Machine-learning estimates, not calculations

crystal & method & remark & W_sep [J/m²] \\
\hline
zinc-blende ZnTe(100) grown on cubic CuI(110) & surrogate r2SCAN+rVV10 & - & 0.2 \\
tetragonal Ni3P(100) grown on cubic HoTl(110) & surrogate r2SCAN+rVV10 & - & 2.99 \\
tetragonal Ti2N(110) grown on rhombohedral RbTmS2(0001) & surrogate r2SCAN+rVV10 & this method failed a lab check: work of separation & 1.16 \\
P-3m1 AgScSe2(10-10) on P63/mmc MoSe2(0001) & surrogate r2SCAN+rVV10 & - & 0.25 \\